Surrogate-model predictions for known or invented materials:

- LiSc2TaN4 (space group Fmm2): ML-r²SCAN K_0 186 GPa
- CaSb2O4 (space group C2/m): ML-r²SCAN+rVV10 K_0 33.5 GPa
- TiPdCu (space group I4mm): ML-r²SCAN K_0 171 GPa
- BiCrNbS6 (space group Cmm2): ML-r²SCAN+U K_0 32.3 GPa